Estimated by a model fitted to DFT

Calculations on interstitial Cr, q = +2 in HfZrO4 (ordered ferroelectric) with ML-r2SCAN yield an activation energy for migration of 2.26 eV. Calculations on the Zn-on-C substitution as a nearest neighbour of Pt occupying one Si site in 4H-SiC (P63mc) with ML-predicted HSE06 (remark: shallow levels aren't counted) yield a transition level above valence band (-1/-2) of 1.88 eV. Calculations on a nearest-neighbor pair of iodine replacing an oxygen atom and an aluminum atom occupying a zirconium site in baddeleyite (ZrO2) with ML-predicted HSE06 yield an energy released by the reaction Al_Zr(0) + I_O(+2) → Al_Zr–I_O(+2) of 2.27 eV. With ML-HSE06, we obtain for the Ag_Zn substitutional defect immediately neighbouring Si occupying one Zn site in zinc-blende ZnS an association energy for Ag_Zn(-1) + Si_Zn(+2) → Ag_Zn–Si_Zn(+1) of 1 eV. Calculations on a nearest-neighbor pair of Cd replacing a Hf atom and an Ag_Hf substitution in polar orthorhombic HfO2 with surrogate HSE06 yield a stabilization energy of the pair in Ag_Hf(-1) + Cd_Hf(-1) → Ag_Hf–Cd_Hf(-2) of 0.6 eV. Calculations on the Cl_O-W_Ga pair in monoclinic Ga2O3 with ML-estimated HSE06 yield a binding energy of the complex formed via Cl_O(+1) + W_Ga(0) → Cl_O–W_Ga(+1) of 0.01 eV. Calculations on Ga substituting for Al and a single Co interstitial side by side in zinc-blende AlAs (F-43m) with ML-estimated HSE06 yield a binding energy with pair and constituents neutral of 0.05 eV. With surrogate r2SCAN, we obtain for O migration by the vacancy mechanism in C (Fd-3m) (diamond-cubic, on C's site, paired with a vacancy of C, charge +2) an energy barrier for diffusion (excluding formation) of 6.72 eV. Calculations on substitutional Zr on the Si site as a nearest neighbour of the Cd_Si substitutional defect in β-Si3N4 with ML-HSE06 (remark: shallow levels aren't counted) yield a ε(-1/-2) above the valence band maximum of 1.71 eV. With ML-estimated HSE06, we obtain for a copper atom occupying a zinc site next to substitutional tellurium on the oxygen sublattice in wurtzite ZnO (remark: shallow levels aren't counted) a 0/-1 transition level relative to the CBM (downward) of 0.03 eV. Calculations on a nearest-neighbor pair of a vacant aluminum site and an arsenic atom occupying an aluminum site in α-Al2O3 with ML-predicted HSE06 (remark: shallow levels aren't counted) yield a transition level above valence band (+3/+2) of 0.1 eV. Calculations on N atom at an interstitial site [+1] in YOF (R-3m) (rhombohedral) with estimated r2SCAN yield a kinetic barrier to long-range diffusion of 1.33 eV.